These calculated values have been blurred a little, so none is exact

cubic Y2O3 [Ia-3], Hf on Y's site next to a vacancy of O
functional: approximate DFT-HSE06
binding energy Eb (energy cost of separating the pair) for Hf(Y)^+1 + V(O)^+2 → (Hf(Y)-V(O))^+3: -0.38 eV

hexagonal gallium nitride, Cd incorporated on the Ga sublattice neighboring S incorporated on the N sublattice
functional: approximate DFT-HSE06
binding energy Eb (energy cost of separating the pair) for EF at midgap: 0.37 eV

bixbyite In2O3 [Ia-3], Ga on In's site next to Zn on In's site
functional: approximate DFT-HSE06
binding energy Eb (energy cost of separating the pair) for Ga(In)^0 + Zn(In)^-1 → (Ga(In)-Zn(In))^-1: 0.53 eV

wurtzite zinc oxide [P63mc, No. 186], N incorporated on the O sublattice neighboring N incorporated on the O sublattice
functional: approximate DFT-HSE06
binding energy Eb (energy cost of separating the pair) for neutral pair from neutral constituents: 0.2 eV

hexagonal lanthanum oxide, N incorporated on the O sublattice neighboring N incorporated on the O sublattice
functional: approximate DFT-HSE06
remark: a level of N_O–N_O may be missing
binding energy Eb (energy cost of separating the pair) for neutral pair from neutral constituents: 0.56 eV

monoclinic zirconia [P21/c, No. 14], F incorporated on the O sublattice neighboring Hf incorporated on the Zr sublattice
functional: approximate DFT-HSE06
binding energy Eb (energy cost of separating the pair) for F(O)^+1 + Hf(Zr)^0 → (F(O)-Hf(Zr))^+1: -0.12 eV

monoclinic HfO2 [P21/c], Al on Hf's site next to Lu on Hf's site
functional: approximate DFT-HSE06
binding energy Eb (energy cost of separating the pair) for EF at the CBM: 0 eV

anatase titanium dioxide [I41/amd, No. 141], F incorporated on the O sublattice neighboring Nb incorporated on the Ti sublattice
functional: approximate DFT-HSE06
binding energy Eb (energy cost of separating the pair) for neutral pair from neutral constituents: -0.45 eV

beta-Si3N4 [P63/m], O on N's site next to interstitial O
functional: approximate DFT-HSE06
remark: the host may rearrange around O_N(0)
binding energy Eb (energy cost of separating the pair) for neutral pair from neutral constituents: 3.8 eV

w-aluminum nitride, B incorporated on the Al sublattice neighboring the N vacancy
functional: approximate DFT-HSE06
remark: B_Al–v_N can rearrange into a lower defect
binding energy Eb (energy cost of separating the pair) for B(Al)^0 + V(N)^+3 → (B(Al)-V(N))^+3: 2 eV

α-alumina [R-3c, No. 167], C incorporated on the Al sublattice neighboring Zn incorporated on the Al sublattice
functional: approximate DFT-HSE06
binding energy Eb (energy cost of separating the pair) for C(Al)^+2 + Zn(Al)^0 → (C(Al)-Zn(Al))^+2: 0.98 eV

cubic aluminum arsenide, Al vacancy neighboring the H interstitial
functional: approximate DFT-HSE06
remark: v_Al–H_i can rearrange into a lower defect; v_Al can rearrange into a lower defect
binding energy Eb (energy cost of separating the pair) for EF at the CBM: 0.25 eV

3C-silicon carbide, P incorporated on the Si sublattice neighboring the C vacancy
functional: approximate DFT-HSE06
binding energy Eb (energy cost of separating the pair) for P(Si)^+1 + V(C)^+2 → (P(Si)-V(C))^+3: -0.76 eV

diamond (carbon), substitutional Al atom neighboring a substitutional P atom
functional: approximate DFT-HSE06
binding energy Eb (energy cost of separating the pair) for Al(C)^0 + P(C)^+1 → (Al(C)-P(C))^+1: -0.49 eV